| crystal | theory | remark | Young's modulus [GPa] |
|---|---|---|---|
| Si-La-Sc-O glass (cation ratio Si:La:Sc = 55:41:4) | ML-r²SCAN+rVV10 | a learned potential made the glass | 76 |
| amorphous In17.4Ta16.1O66.4 | ML-r²SCAN+rVV10 | a learned potential made the glass | 101 |
| amorphous La42.1Al4.2O22.6N31.2 | ML-r²SCAN+rVV10 | a learned potential made the glass | 68 |
| amorphous Si44C20H36 at 2.087 g/cm³ | ML-r²SCAN+rVV10 | a learned potential made the glass | 94 |
| amorphous S65Si35 oxide | ML-r²SCAN+rVV10 | a learned potential made the glass | 46.5 |
| amorphous B31.4Si7.1Al5.7O27.9N27.9 | ML-r²SCAN+rVV10 | a learned potential made the glass | 97 |
| amorphous tin-germanium-tellurium (18 at.% Sn, 40 at.% Ge and 42 at.% Te) | ML-r²SCAN+rVV10 | a learned potential made the glass | 33.7 |
| amorphous As23Ge7Ga6Te64 | ML-r²SCAN+rVV10 | a learned potential made the glass | 20.5 |
| amorphous Al32Si11.2O29.5N27.3 | ML-r²SCAN+rVV10 | a learned potential made the glass | 193 |
| amorphous Si16.1Ba9.8Nb9.1O64.9 | ML-r²SCAN+rVV10 | a learned potential made the glass | 54 |
| amorphous iron-scandium-carbon (86 at.% Fe, 6 at.% Sc and 8 at.% C) | ML-DFT-r2SCAN | a learned potential made the glass; the modulus is about 15% above a fully relaxed glass's | 137 |
| amorphous Ni4H (ρ = 2.412 g/cm³) | ML-r²SCAN+rVV10 | a learned potential made the glass | 162 |
| amorphous Ge64La19Al17 oxynitride with 53% N | ML-r²SCAN+rVV10 | a learned potential made the glass | 111 |
| amorphous Sc18.1Sn16.6Nb1.4O63.9 | ML-r²SCAN+rVV10 | a learned potential made the glass | 132 |
| amorphous Nb74Si26 oxynitride with 43% N | ML-r²SCAN+rVV10 | a learned potential made the glass | 121 |
| amorphous Zn62As38 oxide | ML-r²SCAN+rVV10 | a learned potential made the glass | 74 |
| amorphous Nb35Au30Ta26As9 oxide | ML-r²SCAN+rVV10 | a learned potential made the glass | 64 |
| W-Bi-Si-O glass (cation ratio W:Bi:Si = 73:16:11) | ML-r²SCAN+rVV10 | a learned potential made the glass | 37.6 |
| amorphous molybdenum-cobalt-nitrogen-hydrogen (49 at.% Mo, 11 at.% Co, 5 at.% N and 35 at.% H, ρ = 1.848 g/cm³) | ML-r²SCAN+rVV10 | a learned potential made the glass | 153 |
| amorphous La9.8Zr9.8Y8.4Si8.4O63.6 | ML-r²SCAN+rVV10 | a learned potential made the glass | 99 |
| amorphous Si28.5Te5.4O62.8N3.3 | ML-r²SCAN+rVV10 | a learned potential made the glass | 66 |
| amorphous Hf31.4Si4.7O47.3N16.6 | ML-r²SCAN+rVV10 | a learned potential made the glass | 153 |
| amorphous Si62Al30Y8 oxynitride with 53% N | ML-r²SCAN+rVV10 | a learned potential made the glass | 172 |
| amorphous Al21.6Si14.6Zn1.1O62.7 | ML-r²SCAN+rVV10 | a learned potential made the glass | 106 |